Neural-network predictions for known or invented materials (not first-principles results):

1. cubic BCRh$_{6}$Y$_{2}$ in Fm$\bar{3}$m: ML-DFT-r2SCAN lowest plasmon frequency 12.1 eV
2. orthorhombic N$_{4}$PtZr$_{6}$ in Cmcm: ML-DFT-r2SCAN lowest plasmon frequency 15.0 eV
3. tetragonal AuNi$_{5}$Zn$_{2}$ in I4/mmm: ML-DFT-r2SCAN lowest plasmon frequency 12.5 eV
4. orthorhombic Cu$_{5}$NiSc$_{6}$ in Cmmm: ML-DFT-r2SCAN lowest plasmon frequency 12.9 eV
5. La2Ni4AgSi3 in P-4m2: ML-DFT-r2SCAN lowest plasmon frequency 14.2 eV
6. hexagonal Fe$_{3}$Ge$_{2}$Mn in P6$_{3}$/mmc: ML-DFT-r2SCAN lowest plasmon frequency 18.6 eV
7. orthorhombic Ge$_{2}$LaSi$_{4}$ in Cmmm: ML-DFT-r2SCAN lowest plasmon frequency 15.5 eV
8. tetragonal HfV$_{5}$Zn$_{2}$ in P$\bar{4}$m2: ML-DFT-r2SCAN lowest plasmon frequency 17.2 eV
9. hexagonal RhVZn in P$\bar{6}$2m: ML-DFT-r2SCAN lowest plasmon frequency 12.6 eV
10. monoclinic Cu$_{4}$La$_{8}$MgRh$_{4}$Sn$_{7}$ in Cm: ML-DFT-r2SCAN lowest plasmon frequency 12.9 eV
11. hexagonal AsC$_{2}$Cr$_{3}$ in P6$_{3}$/mmc: ML-DFT-r2SCAN lowest plasmon frequency 17.8 eV
12. La2PtPd in C2/m: ML-DFT-r2SCAN lowest plasmon frequency 11.0 eV
13. L21 Pd$_{2}$SnY: ML-DFT-r2SCAN lowest plasmon frequency 12.9 eV
14. Rh4Sn3P in Pm: ML-DFT-r2SCAN lowest plasmon frequency 17.5 eV
15. hexagonal AlGaMg$_{9}$Rh$_{4}$Si in P$\bar{6}$2m: ML-DFT-r2SCAN lowest plasmon frequency 14.5 eV
16. orthorhombic ReSi$_{12}$W$_{5}$ in Cmmm: ML-DFT-r2SCAN lowest plasmon frequency 22.1 eV
17. tetragonal AlSnZn$_{2}$ in P4/mmm: ML-DFT-r2SCAN lowest plasmon frequency 13.5 eV
18. monoclinic In$_{11}$LaRh in C2/m: ML-DFT-r2SCAN lowest plasmon frequency 11.7 eV
19. monoclinic Ge$_{4}$Pd$_{2}$Sr$_{3}$ in C2/m: ML-DFT-r2SCAN lowest plasmon frequency 12.8 eV
20. orthorhombic CeGaNi in Cmmm: ML-DFT-r2SCAN lowest plasmon frequency 13.8 eV
21. tetragonal AgPd$_{2}$Ti in P4/mmm: ML-DFT-r2SCAN lowest plasmon frequency 9.4 eV
22. Hf3IrGe2 in P-3m1: ML-DFT-r2SCAN lowest plasmon frequency 17.9 eV
23. cubic S$_{3}$Sc$_{8}$Se$_{2}$TeZr$_{2}$ in F$\bar{4}$3m: ML-DFT-r2SCAN lowest plasmon frequency 17.4 eV
24. tetragonal Au$_{5}$Pd$_{6}$TiZr$_{4}$ in I4/mmm: ML-DFT-r2SCAN lowest plasmon frequency 11.3 eV
25. trigonal As$_{7}$Be$_{12}$CaSr in P$\bar{3}$m1: ML-DFT-r2SCAN lowest plasmon frequency 15.9 eV
26. La2Ag3GaZn4 in P-4m2: ML-DFT-r2SCAN lowest plasmon frequency 11.5 eV
27. LiCa2SbN in P4/mmm: ML-r2SCAN+rVV10 lowest plasmon frequency 3.3 eV
28. triclinic MoNb$_{6}$Ti$_{2}$ in P$\bar{1}$: ML-DFT-r2SCAN lowest plasmon frequency 10.4 eV
29. Ba8PtZn2 in C2/m: ML-DFT-r2SCAN lowest plasmon frequency 7.0 eV
30. Sr2Ba in P-3m1: ML-DFT-r2SCAN lowest plasmon frequency 5.0 eV
31. hexagonal HfNaSTi in P6$_{3}$mc: ML-DFT-r2SCAN lowest plasmon frequency 14.8 eV
32. orthorhombic Mn$_{2}$Tc$_{5}$Y in Immm: ML-DFT-r2SCAN lowest plasmon frequency 10.8 eV